Estimated by a model fitted to DFT

surrogate r2SCAN+rVV10 predicts that the Immm CsS(010)/Fm3̄m KCl(100) interface has a work of separation of 0.16 J m-2.
surrogate r2SCAN+rVV10 predicts that the Fm3̄m Ir₂P(100)/P6₃/mmc Nb₂GaC(0001) interface has a work of separation of 6.62 J m-2.
surrogate r2SCAN+rVV10 predicts that the Pbcn W₂C(010)/P4/mmm FePd(001) interface has a work of separation of 5.14 J m-2.
surrogate r2SCAN+rVV10 gives the P2₁3 FeSi(110)/P4₂/mnm MnO₂(110) interface a work of separation of 2.21 J m-2.
surrogate r2SCAN+rVV10 gives P6/mmm NbB2(11-20) on I4/mmm In(110) a work of separation of 2.05 J m-2.
surrogate r2SCAN+rVV10 predicts that Ce(111) on C-terminated antiperovskite-structured Ti₃AlC(111) (remark: this method has passed no lab check, and failed one on pairs that react) has a work of separation of 3.49 J m-2.
surrogate r2SCAN+rVV10 gives the Pnma ZrPtGe(100)/Pnnm FeAs₂(010) interface (remark: this method failed a lab check: work of separation) a work of separation of 3.06 J m-2.
surrogate r2SCAN+rVV10 predicts that the Pnma Ir₃Si₄(100)/R3̄m RbSmO₂(101̄4) interface (remark: this method failed a lab check: work of separation) has a work of separation of 1.23 J m-2.
surrogate r2SCAN+rVV10 predicts that the Fm3̄m PbSe(100)/R3̄m RbHoSe₂(0001) interface has a work of separation of 0.23 J m-2.
surrogate r2SCAN+rVV10 predicts that I4/m Nb4N5(001) on Pm-3m SmRh(100) has a work of separation of 3.4 J m-2.
surrogate r2SCAN+rVV10 gives the I4/m Ti₅Se₄(100)/Pm3̄m TbMg(111) interface a work of separation of 1.71 J m-2.
surrogate r2SCAN+rVV10 gives the I4/mmm Gd₂BiO₂(103)/P3̄m1 Ti₂O(0001) interface a work of separation of 2.96 J m-2.
surrogate r2SCAN+rVV10 predicts that the R3̄m PtCoO₂(011̄2)/P6₃/mmc LiO(0001) interface (remark: this method failed a lab check: work of separation) has a work of separation of 0.87 J m-2.
surrogate r2SCAN+rVV10 gives the P4/mmm CuAu(101)/P4/nmm AcOCl(001) interface (remark: this method failed a lab check: work of separation) a work of separation of 0.55 J m-2.
surrogate r2SCAN+rVV10 gives the Im3̄m Nb(110)/Pbam Ca₂SnO₄(010) interface (remark: this method failed a lab check: work of separation) a work of separation of 3.67 J m-2.
surrogate r2SCAN+rVV10 predicts that Im-3m W(110) on Pm-3m TbHg(111) has a work of separation of 3.35 J m-2.
surrogate r2SCAN+rVV10 gives P6/mmm TaB2(10-11) on P63/mmc Os(0001) a work of separation of 4.13 J m-2.
surrogate r2SCAN+rVV10 gives the Pm3̄n Nb₃Pt(110)/Pna2₁ BeSiN₂(010) interface (remark: this method failed a lab check: work of separation) a work of separation of 3.06 J m-2.
surrogate r2SCAN+rVV10 predicts that Ta(110) on caesium chloride-structured RuSi(110) (remark: this method has passed no lab check, and failed one on pairs that react) has a work of separation of 4.56 J m-2.
surrogate r2SCAN+rVV10 gives the R3̄m RbSmS₂(101̄4)/R3̄m NiCl₂(0001) interface a work of separation of 0.28 J m-2.
surrogate r2SCAN+rVV10 predicts that the I4₁/amd Mo₂N(001)/Pm3̄m Cu₃Au(100) interface has a work of separation of 3.11 J m-2.
surrogate r2SCAN+rVV10 gives the C2/c Cu₆Sn₅(001)/P3̄m1 Ta₂C(011̄1) interface a work of separation of 2.66 J m-2.
surrogate r2SCAN+rVV10 gives Ti(0001) on rock salt-structured TaC(110) (remark: this method has passed no lab check, and failed one on pairs that react) a work of separation of 5.8 J m-2.
surrogate r2SCAN+rVV10 predicts that I4/mcm CuAl2(110) on Fm-3m TbAs(100) has a work of separation of 1.4 J m-2.